Er3Si5/3C-SiC(110) metal-semiconductor junction
functional: ML-r2SCAN with HSE06 band edges
remark: this method failed a lab check; 4f levels left out
electron injection barrier: 0.54 eV